Machine-learned estimates follow: all values approximate what the named method would give, and none is a calculation or measurement. Some random noise has been added.

For the defect-pair binding energy (all species neutral, positive for attraction) of the 1NN complex of a vacant S site with the Mo interstitial in zinc-blende ZnS, ML-predicted HSE06 yields about 3.0 eV.
The ML-predicted r2SCAN prediction for the segregation energy (best interface site versus semiconductor bulk, negative values favour pile-up) of substitutional As on the Si site at the plane of contact between ZrGe2 and Si(001) (remark: an idealized interface) is about -0.9 eV.
Evaluating the relaxed adhesion energy (work per area to split the interface, minimized over which surface keeps the impurity) for the CuZn(110)/ZrN(001) (rock salt structure) junction incorporating 9.5 atoms/nm² of H (remark: this method has passed no lab check, and failed one on pairs that react) with ML-predicted r2SCAN+rVV10 gives 1.66 J/m2.
Using ML-predicted r2SCAN, we find that the segregation energy (dopant energy at the best interface site minus that inside the semiconductor) for a single B atom replacing Si at the buried interface of Pt2Si-covered SiGe(110) (remark: an idealized interface) is 0.2 eV.
For substitutional N on the Si site at an interface site in the ZrAs/Si(111) stack (remark: an idealized interface), the segregation energy (negative when the best interface site is more stable than a site inside the semiconductor) expected from ML-predicted r2SCAN is about -1.0 eV.
For the first-neighbour pair formed by a single Na interstitial and the Se_Ge substitutional defect in germanium (remark: all defects neutral), we find the ML-predicted HSE06 pair binding energy to be about 0.33 eV.
